Surrogate-model predictions

With surrogate DFT-r2SCAN, we obtain for C$_{\mathrm{i}}$ diffusion in α-quartz GeO$_2$ (q = +4) a migration barrier of 1.31 eV.